# Values estimated by a neural network for materials that may not exist

BaSr2GeO5 (Fmm2), (101) surface, from the bulk band edges
functional: ML-HSE06
ionization energy: 5.74 eV

Tb2SiO5 (C2/c), (110) surface, from the bulk band edges
functional: ML-HSE06
remark: 4f levels left out
ionization energy: 7.79 eV